Q: What does ML-r²SCAN+rVV10 give for the (021) face of orthorhombic AgCdAlS3 (C222)?
A: The surface energy is 0.62 J m-2.